At the ML-r2SCAN+rVV10 shifted to the HSE06 gap level, Sr2HgGe5Te3Se6 in R-3m, No. 166 shows a refractive index along the c axis at 589 nm of 4.52.

At the ML-r2SCAN+rVV10 shifted to the HSE06 gap level, CaIn2TeSe6 in C2/m shows a refractive index along the c axis at 589 nm of 3.81.

At the ML-r2SCAN+U shifted to the HSE06 gap level, NiCo3F12 in C2/c, No. 15 shows a refractive index along the c axis at 589 nm of 1.85.

At the ML-r2SCAN shifted to the HSE06 gap level, NiMg14ZnO16 in P4/mmm, No. 123 shows a refractive index along the c axis at 589 nm of 1.73.

According to ML-r2SCAN+U shifted to the HSE06 gap, HgCrF6 in R-3, No. 148 has a refractive index along the c axis at 589 nm of 1.74.

At the ML-r2SCAN+rVV10 shifted to the HSE06 gap level, Rb3CdCl5 in I4/mcm, No. 140 shows a refractive index along the c axis at 589 nm of 1.65.

According to ML-r2SCAN shifted to the HSE06 gap, SrP in P-62m, No. 189 has a refractive index along the c axis at 589 nm of 3.65.

At the ML-r2SCAN shifted to the HSE06 gap level, gadolinium sesquisulfide (Gd2S3) in P-6m2, No. 187 shows a refractive index along the c axis at 589 nm of 2.81.

According to ML-r2SCAN shifted to the HSE06 gap with spin–orbit coupling, CaSn3S4 in Cmmm, No. 65 has a refractive index along the c axis at 589 nm of 4.30.

At the ML-r2SCAN shifted to the HSE06 gap level, Y3NS3 in P21 shows a refractive index along the c axis at 589 nm of 2.58.

According to ML-r2SCAN+U shifted to the HSE06 gap, CaFeS2I in C2/m, No. 12 has a refractive index along the c axis at 589 nm of 2.80.

According to ML-r2SCAN+rVV10 shifted to the HSE06 gap, Ca4BiAsS in Cmcm has a refractive index along the c axis at 589 nm of 3.54.

According to ML-r2SCAN shifted to the HSE06 gap with spin–orbit coupling, Al6In3GaS14 in Cmc21 has a refractive index along the c axis at 589 nm of 2.49.

According to ML-r2SCAN+rVV10 shifted to the HSE06 gap, NaGaAl2Cl8 in P-3m1, No. 164 has a refractive index along the c axis at 589 nm of 1.70.

According to ML-r2SCAN shifted to the HSE06 gap, Sr2FeAlAsO3 in P-6m2, No. 187 has a refractive index along the c axis at 589 nm of 2.48.

According to ML-r2SCAN shifted to the HSE06 gap, NaBi(SeO4)2 in P1 has a refractive index along the c axis at 589 nm of 1.91.

At the ML-r2SCAN shifted to the HSE06 gap with spin–orbit coupling level, BaCa2GeCl8 in I-4m2, No. 119 shows a refractive index along the c axis at 589 nm of 1.88.

According to ML-r2SCAN shifted to the HSE06 gap, Zn4BeS5 in I-4m2 has a refractive index along the c axis at 589 nm of 2.36.

At the ML-r2SCAN shifted to the HSE06 gap level, cadmium orthosilicate (Cd2SiO4) in I-42m, No. 121 shows a refractive index along the c axis at 589 nm of 1.79.

At the ML-r2SCAN shifted to the HSE06 gap level, InBSb2Ir2F16 in R-3 shows a refractive index along the c axis at 589 nm of 1.76.

At the ML-r2SCAN shifted to the HSE06 gap level, niobium dioxyfluoride (NbO2F) in Ima2, No. 46 shows a refractive index along the c axis at 589 nm of 2.09.

At the ML-r2SCAN shifted to the HSE06 gap level, Ag5Er4Si4O16F in I-4, No. 82 shows a refractive index along the c axis at 589 nm of 1.89.

According to ML-r2SCAN+U shifted to the HSE06 gap, AcSn2PaO8 in P-1, No. 2 has a refractive index along the c axis at 589 nm of 2.01.

According to ML-r2SCAN+rVV10 shifted to the HSE06 gap, CsDy2Ag3Te5 in Cmcm, No. 63 has a refractive index along the c axis at 589 nm of 3.56.